To the reader: each result here is what a machine-learned model estimates the named functional would give, not a calculation or measurement. Some random noise has been added.

ML-predicted r2SCAN bulk-to-interface transfer energy (dopant energy at the best interface site minus that in the semiconductor) for P at a site normally held by Ge where LaZn₅ meets Ge(001) (remark: an idealized interface): about -1.6 eV.
Our ML-predicted HSE06 estimate of the pairing energy (neutral defects, positive if bound) for an aluminum–nickel defect pair (Al(Ge)–Ni(Ge)) in zincblende Si₀.₅Ge₀.₅ (long-range-ordered alloy) is about 0.4 eV.
ML-predicted HSE06 binding energy (positive if they attract) (between neutral defects) for the S(i)-V(O) associate in quartz (SiO2) (P3_221): 6.4 eV.
The short answer is that the ML-predicted r2SCAN interfacial segregation energy for TaSi₂ on Ge(111) with Zn substituting for Ge at the interface (remark: an idealized interface) is about -0.65 eV.
With exchange and correlation described by ML-predicted HSE06, the interstitial trapping energy (energy before capture minus energy after, neutral charge states throughout) for the complex formed when the Zr_i defect joins the Mg3V complex in silicon is 1.74 eV.
